Estimates, from a fitted model

compound | ML-estimated enthalpy of formation ΔH_f [eV per atom]
MnNd₂O₆Zn = -2.9
I₂NiO₂ = -0.62
S₁₃Ta₂Te₄ = -0.39
CoLa₂O₁₀Te₃ = -2.1
Bi₃Cs₂O₁₃V₃ = -2.1
GdSb₃Tl₂ = -0.46
Ba2ZnP2O8 = -3.0
GdCo₀.₉₅Fe₀.₀₅O₂.₉₆₈ = -2.6